Surrogate-model predictions for real and hypothetical materials.

Calculations on Pt2Al2Rh (I4/mmm) with ML-DFT (r2SCAN) yield a density of states at the Fermi level of 0.267 per eV per atom.

Calculations on a neutral vacancy on the oxygen sublattice (V_O) in rhombohedral Cr3 O12 Sc2 (R-3c) (μ_O at the O-rich limit) with ML-DFT (r2SCAN) yield an energy of formation with atoms fixed at their unrelaxed positions of 4.47 eV.

With ML-DFT (r2SCAN), we obtain for hexagonal Mg1 Sr1 Zn1 (P-6m2) a Poisson's ratio ν of 0.313.

With ML-DFT (r2SCAN), we obtain for orthorhombic Ga4 Hf7 Mn6 Nb1 (Pmn21) a C_abs/V of a small sphere in water (400–700 nm) of 14.1 μm²/μm³.

With ML-DFT (r2SCAN), we obtain for tetragonal Ag1 Cu14 V1 (P4/mmm) a Fermi-level spin polarization of 6 %.

Calculations on monoclinic N1 Na21 O3 P10 (P21) with ML-r²SCAN+rVV10 shifted to the HSE06 gap yield a νd of 7.1.

Calculations on orthorhombic F4 Na1 Ru1(001) surface (Cmcm) with ML-DFT (r2SCAN) yield a tensile surface stress τ averaged over in-plane directions of 0.08 N/m.

Calculations on cubic Sb2 Se6 Zn3 (I-43m) (at T = 300 K) with ML-r²SCAN+rVV10 yield a κL of 2.15 W/mK.

Calculations on monoclinic Mo5 Pt2 Ti5 (C2/m) with ML-DFT (r2SCAN) yield an energy width ΔE of the hyperbolic window of 0.000 eV.

Calculations on orthorhombic Ba2 In2 Se5 (Pna21) with ML-r²SCAN+rVV10 yield a density of states effective mass for electrons of 0.27 m₀.

Calculations on trigonal Cl6 Cs1 Fr1 Pu1 (P-31c) with ML-r²SCAN+rVV10 yield an E_coh of 3.76 eV per atom.

With ML-r²SCAN + spin-orbit coupling, we obtain for BaCaH4 (P21/c) a k-linear spin-splitting coefficient of the valence band of 0.0000 eV Å.